Estimates, from a fitted model

Columns: ML-estimated compression modulus [GPa]; ML-estimated highest phonon frequency [cm^-1]; ML-estimated formation enthalpy [eV/atom]; ML-estimated volume per atom [Å³ per atom]
GaTi2ScNa4F18 | 40 682 -3.40 13.37
Sc2C2 (Immm) | 160 770 -0.71 12.59
CsI0.92Cl0.08 | 13 77.1 -1.84 46.9
Er3Ge3Rh2 | 110 247 -0.99 19.26
zirconium rubidium selenide (Zr2RbSe6) | 25 271 -1.31 28.7
Cd2La3C2N7 | 100 1753 -0.89 15.24
KSe2O6 | 24 924 -1.02 15.77
thallium cadmium iron fluoride (TlCdFeF5) | 53 490 -2.27 15.88
cubic scandium oxide (ScO2) (Fm-3m) | 210 746 -3.23 10.21
hexagonal strontium barium manganese hydride (Sr0.05Ba0.95MnH9) (P6_3/mmc) | 28 2019 -0.18 9.91
PbLuClO2 | 57 587 -2.52 18.62
GaNdC | 100 688 -0.50 17.93
potassium cobalt magnesium fluoride (KCo0.99Mg0.01F3) | 79 431 -2.68 13.47
BaFe2Sn9 | 58 202 -0.21 24.2
TiW2O8 | 79 1040 -2.46 16.56
cerium oxide (CeO) | 130 271 -3.16 16.16
F2Fe2O3Te | 73 714 -1.76 12.96
PdMoV3O3F17 | 18 1016 -2.50 14.10
SrNd2O4 | 110 562 -3.53 15.91
Ca1.49Mg0.987Fe0.01Mn0.002C1.511O6 | 90 1519 -2.61 11.31
cubic Ba3Cr2Si3O12 (Ia-3d) | 120 965 -3.12 13.12
Cs3FeSe3 | 15 264 -1.15 38.4
potassium terbium oxide (KTb3O3) | 79 458 -2.76 18.87
MgBrFO | 48 772 -2.13 15.73
zirconium manganese indium carbide (ZrMnInC) | 120 536 -0.47 15.37
aluminum vanadium copper telluride (AlVCuTe) | 79 349 -0.27 17.50
Rb2TeF6 | 19 543 -2.57 18.12
Eu5In1.79Ga0.21Sb6 | 41 173 -0.94 32.1
samarium aluminum phosphide (SmAlP) | 77 365 -1.11 21.8
cesium potassium nitride (Cs0.9K0.1N3) | 18 2055 -0.03 21.0
MnCaSiO5F | 110 1002 -2.80 11.33
lithium cadmium nickel fluoride (LiCd2NiF7) | 80 534 -2.49 12.10